Calculated results with some random noise added

{"formula": "hexagonal La2O3", "case": "Mg_La with a neighbouring V_La, q = -4", "xc": "approximate r2SCAN", "remark": "The guest and the vacancy have formal charges of one sign, so they may repel, and be kept together only by the definition", "migration barrier (within the (0 0 1) plane) [eV]": 1.04}
{"formula": "beta-Si3N4", "sg": "P63/m", "case": "C-on-N substitution as a nearest neighbour of Mg occupying one Si site", "xc": "approximate HSE06", "remark": "C_N–Mg_Si can rearrange into a lower defect", "binding energy of the pair in charge state -1 [eV]": 0.62}
{"formula": "bulk hexagonal BN", "case": "complex of beryllium at a boron site and carbon in place of one boron atom", "xc": "approximate HSE06", "E(0/-1) − E_VBM [eV]": 4.83}
{"formula": "germanium", "case": "single Al atom replacing Ge next to Bi at a site normally held by Ge", "xc": "approximate HSE06", "binding energy of the 0 complex [eV]": 0.45}
{"formula": "GaSb", "case": "O_i^0, zinc-blende", "xc": "approximate r2SCAN", "migration barrier (in all three dimensions) [eV]": 1.31}
{"formula": "α-quartz SiO2", "case": "Al_Si-B_Si pair", "xc": "approximate HSE06", "remark": "the host may rearrange around Al_Si–B_Si(+1)", "pair binding energy (Al_Si(0) + B_Si(+1) → Al_Si–B_Si(+1)) [eV]": 1.04}
{"formula": "monoclinic HfO2", "sg": "P21/c", "case": "Zr on the Hf sublattice as a nearest neighbour of a vacant O site", "xc": "approximate HSE06", "binding energy associated with Zr_Hf(0) + v_O(-1) → Zr_Hf–v_O(-1) [eV]": 0.13}
{"formula": "wurtzite ZnO", "case": "F on O's site next to In on Zn's site", "xc": "approximate HSE06", "energy of the +2/0 transition above the valence band top [eV]": 2.07}
{"formula": "C", "sg": "Fd-3m", "case": "Al_C-C_i complex", "xc": "approximate HSE06", "neutral complex dissociation energy [eV]": 3.13}
{"formula": "zircon-type HfSiO4", "case": "Ti occupying one Hf site as a nearest neighbour of Si occupying one Hf site", "xc": "approximate HSE06", "energy of the -2/-3 transition below the conduction band bottom [eV]": 1.61}
{"formula": "diamond cubic Si", "case": "one Se atom in place of a host Si atom in the first coordination shell of the Pt_Si substitutional defect", "xc": "approximate HSE06", "position of the +2/+1 level above the VBM [eV]": 0.45}
{"formula": "wurtzite GaN", "sg": "P63mc", "case": "V_N defect and C occupying one N site on neighbouring sites", "xc": "approximate HSE06", "pair binding energy for a Fermi level at the conduction band's bottom [eV]": 0.7}
{"formula": "Cu2O", "sg": "Pn-3m", "case": "Na_Cu-V_O pair", "xc": "approximate HSE06", "binding energy of the neutral pair [eV]": 0.04}
{"formula": "β-Ga2O3", "case": "In_Ga-Zn_Ga complex", "xc": "approximate HSE06", "binding energy (Fermi level at the conduction band's bottom) [eV]": 0.27}
{"formula": "wurtzite AlN", "case": "1NN complex of substitutional S on the N site with substitutional Ca on the Al site", "xc": "approximate HSE06", "binding energy (positive if they attract) (Fermi level at the valence band's top) [eV]": -0.24}
{"formula": "β-SiC", "case": "N on C's site next to interstitial H", "xc": "approximate HSE06", "charge-neutral pair binding energy [eV]": 1.58}
{"formula": "crystalline InGaZnO4, with Ga and Zn ordered in rows", "case": "Al on Zn's site next to Al on Zn's site", "xc": "approximate HSE06", "complex binding energy with E_F at the valence band's top [eV]": -0.45}
{"formula": "Hf0.5Zr0.5O2 in hafnia's polar orthorhombic form, with Hf and Zr in alternate (001) planes", "case": "Al_Hf substitution next to a Mg atom occupying a Hf site", "xc": "approximate HSE06", "binding energy (positive if they attract) (Fermi level at mid-gap) [eV]": -0.11}
{"formula": "TaN", "case": "interstitial H, WC-type", "xc": "approximate r2SCAN", "migration barrier (along [0 0 1]) [eV]": 1.25}
{"formula": "cubic Sc2O3", "case": "interstitial H beside F replacing an O atom", "xc": "approximate HSE06", "position of the -1/-2 level above the VBM [eV]": 5.51}
{"formula": "GeO2", "sg": "P42/mnm", "case": "Hf migration by the vacancy mechanism, rutile, on Ge's site, paired with a vacancy of Ge, charge -4", "xc": "approximate r2SCAN", "activation energy for migration (along [1 1 0]) [eV]": 3.08}
{"formula": "theta-Al2O3", "case": "N at an O site beside N at an O site", "xc": "approximate HSE06", "binding energy with pair and constituents neutral [eV]": 2.44}
{"formula": "zinc-blende ZnTe", "case": "Cl occupying one Te site paired with Al occupying one Zn site at nearest-neighbour distance", "xc": "approximate HSE06", "remark": "the host may rearrange around Al_Zn–Cl_Te(0); Al_Zn–Cl_Te(-2) can rearrange into a lower defect; the host may rearrange around Al_Zn–Cl_Te(-2); Al_Zn–Cl_Te can rearrange into a lower defect", "transition level above valence band (0/-2) [eV]": 2.58}
{"formula": "zinc-blende CdTe", "sg": "F-43m", "case": "In on the Cd sublattice adjacent to Ga on the Cd sublattice", "xc": "approximate HSE06", "binding energy in the neutral charge state [eV]": -0.37}
{"formula": "zinc-blende InP", "case": "Se substituting for P next to an In vacancy", "xc": "approximate HSE06", "remark": "Se_P–v_In can rearrange into a lower defect; v_In can rearrange into a lower defect", "binding energy (attraction positive) for Se_P(+1) + v_In(-2) → Se_P–v_In(-1) [eV]": 0.89}
{"formula": "zircon (ZrSiO4)", "case": "1NN complex of a vacancy left by a missing O atom with the N-on-O substitution", "xc": "approximate HSE06", "remark": "N_O–v_O(+1) has rearranged away from the named sites", "ε(+1/-1) measured down from the conduction band edge [eV]": 2.65}
{"formula": "bixbyite In2O3", "sg": "Ia-3", "case": "hafnium replacing an indium atom paired with silicon substituting for indium", "xc": "approximate HSE06", "neutral-state association energy [eV]": -0.11}
{"formula": "tetragonal SrTiO3", "case": "vacant Ti site next to a H interstitial", "xc": "approximate HSE06", "remark": "sensitive to the host's soft mode; the perfect host can distort, which the reference lacks; v_Ti can rearrange into a lower defect", "binding energy with the Fermi level at the conduction band's bottom [eV]": 1.49}
{"formula": "periclase (MgO)", "case": "N on O's site next to Na on Mg's site", "xc": "approximate HSE06", "fixed-charge binding energy (q = -1) [eV]": 0.33}
{"formula": "cubic Y2O3", "sg": "Ia-3", "case": "complex of substitutional F on the O site and the O_i defect at nearest-neighbour separation", "xc": "approximate HSE06", "remark": "the host may rearrange around F_O–O_i(+2); the host may rearrange around F_O–O_i(+1)", "transition level above valence band (+2/+1) [eV]": 0.54}